Machine-learning estimates, not calculations

Q: What does estimated r2SCAN+rVV10 give for FeSe2 (001) [Pnnm] deposited on Ba3In2O6 (001) [I4/mmm]?
A: The work of separation is 0.6 J/m².

Q: What does estimated r2SCAN+rVV10 give for Ni (111) bonded to B-ended ScB2 (0001) (remark: this method has passed no lab check, and failed one on pairs that react)?
A: The work of separation is 5.4 J/m².

Task: estimate the estimated r2SCAN+rVV10 result for Nb2AlC (0001) [P63/mmc] deposited on NbIr (100) [P4/mmm].
Answer: work of separation 5.6 J/m²

Task: estimate the estimated r2SCAN+rVV10 result for Bi2Ru2O7 (110) [Fd-3m] deposited on LuRh2 (110) [Fd-3m].
Answer: work of separation 3.5 J/m²

Q: What does estimated r2SCAN+rVV10 give for Pt(001) on LaGaO3(010) (orthorhombic perovskite structure) (remark: this method failed a lab check: a work of adhesion's change between two substrates)?
A: The work of separation is 2.2 J/m².

Task: estimate the estimated r2SCAN+rVV10 result for K2S (111) [Fm-3m] deposited on MgAl2Se4 (0001) [R-3m].
Answer: work of separation 0.2 J/m²

Q: What does estimated r2SCAN+rVV10 give for Mg4Nb2O9 (0001) [P-3c1] deposited on Sc2O2S (0001) [P63/mmc]?
A: The work of separation is 0.7 J/m².

Q: What does estimated r2SCAN+rVV10 give for Pnma LaFeO3(100) on R-3m Sr3V2O8(01-12)?
A: The work of separation is 1.5 J/m².

Task: estimate the estimated r2SCAN+rVV10 result for Rb2PtCl6 (100) [Fm-3m] deposited on Na2PtO2 (010) [Immm].
Answer: work of separation 0.8 J/m²

Task: estimate the estimated r2SCAN+rVV10 result for Fe (110) [Im-3m] deposited on KYS2 (0001) [R-3m] (remark: this method failed a lab check: work of separation).
Answer: work of separation 0.3 J/m²

Task: estimate the estimated r2SCAN+rVV10 result for R-3m KHoS2(10-14) on F-43m ZnSe(110).
Answer: work of separation 0.6 J/m²

Task: estimate the estimated r2SCAN+rVV10 result for AuSn (0001) [P63/mmc] deposited on V2B3 (111) [Cmcm].
Answer: work of separation 2.5 J/m²